formula; method; remark; effective work function of the metal on the dielectric [eV]
TaY on amorphous HfSiO4; ML-r2SCAN; "a learned potential made the glass; this method failed a lab check"; 3.71
largely disordered Hf3Si on amorphous ZrO2 with 7 O/nm² between them; ML-r2SCAN; "a learned potential made the glass; this method failed a lab check"; 3.56
film of MnNb on a-ZrO2; ML-r2SCAN; "a learned potential made the glass; this method failed a lab check"; 3.94
film of crystalline Nb3ScN4 on a-ZrO2, with 7 interfacial O atoms per nm²; ML-r2SCAN; "a learned potential made the glass; this method failed a lab check"; 4.76
film of largely disordered BiLa on a-Al2O3; ML-r2SCAN; "a learned potential made the glass; this method failed a lab check"; 3.32
crystalline VN on amorphous SiO2; ML-r2SCAN; "a learned potential made the glass; this method failed a lab check"; 3.96
film of Tl3Ir on a-HfO2; ML-r2SCAN; "a learned potential made the glass; this method failed a lab check"; 3.87
film of Y3Zn on a-HfO2; ML-r2SCAN; "a learned potential made the glass; this method failed a lab check"; 3.30
film of Y3Rh on a-ZrO2; ML-r2SCAN; "a learned potential made the glass; this method failed a lab check"; 3.56
film of largely disordered MoSr on a-ZrO2; ML-r2SCAN; "a learned potential made the glass; this method failed a lab check"; 3.52
film of PtBa on a-HfSiO4; ML-r2SCAN; "a learned potential made the glass; this method failed a lab check"; 3.65
film of largely disordered Ti3Zr on a-ZrO2, with 7 interfacial O atoms per nm²; ML-r2SCAN; "a learned potential made the glass; this method failed a lab check"; 3.55
film of crystalline Hf3TaC4 on a-ZrO2; ML-r2SCAN; "a learned potential made the glass; this method failed a lab check"; 4.00
film of GaSb on a-Al2O3; ML-r2SCAN; "a learned potential made the glass; this method failed a lab check"; 4.08
film of Ag3Tl on a-ZrO2, with 2 interfacial O atoms per nm²; ML-r2SCAN; "a learned potential made the glass; this method failed a lab check"; 4.72
crystalline RuTi on amorphous ZrO2; ML-r2SCAN; "a learned potential made the glass; this method failed a lab check"; 3.83
Au3V on amorphous ZrO2 with 7 O/nm² between them; ML-r2SCAN; "a learned potential made the glass; this method failed a lab check"; 5.31
film of MoTi on a-ZrO2; ML-r2SCAN; "a learned potential made the glass; this method failed a lab check"; 3.85
Zr3Ti on amorphous SiO2; ML-r2SCAN; "a learned potential made the glass; this method failed a lab check"; 3.66
film of In3Nb on a-HfO2; ML-r2SCAN; "a learned potential made the glass; this method failed a lab check"; 3.98
film of crystalline Zr3MoC4 on a-ZrO2; ML-r2SCAN; "a learned potential made the glass; this method failed a lab check"; 4.04
Zn3Fe on amorphous Al2O3; ML-r2SCAN; "a learned potential made the glass; this method failed a lab check"; 3.78
crystalline NbW on amorphous Al2O3 with 4.5 O/nm² between them; ML-r2SCAN; "a learned potential made the glass; this method failed a lab check"; 4.31
film of crystalline Ru3Ti on a-HfSiO4, with 4.5 interfacial O atoms per nm²; ML-r2SCAN; "a learned potential made the glass; this method failed a lab check"; 4.85
film of Ru3Pd on a-HfSiO4; ML-r2SCAN; "a learned potential made the glass; this method failed a lab check"; 4.71
film of BiCa on a-ZrO2, with 4.5 interfacial O atoms per nm²; ML-r2SCAN; "a learned potential made the glass; this method failed a lab check"; 3.96
film of GaNb on a-ZrO2; ML-r2SCAN; "a learned potential made the glass; this method failed a lab check"; 4.08
film of Tl on a-HfSiO4; ML-r2SCAN; "a learned potential made the glass; this method failed a lab check"; 3.98
film of Ti3V on a-HfO2; ML-r2SCAN; "a learned potential made the glass; this method failed a lab check"; 3.60
film of crystalline Os3Tc on a-HfO2, with 4.5 interfacial O atoms per nm²; ML-r2SCAN; "a learned potential made the glass; this method failed a lab check"; 4.90
TaTc on amorphous SiO2; ML-r2SCAN; "a learned potential made the glass; this method failed a lab check"; 4.06
film of Sc3Hf on a-HfO2, with 2 interfacial O atoms per nm²; ML-r2SCAN; "a learned potential made the glass; this method failed a lab check"; 3.39